Machine-learning estimates, not calculations

compound  method  interfacial work of separation [J m-2]
Pnma Ni3B(011) on P42/mnm MoO2(100)  ML-estimated r2SCAN+rVV10  1.72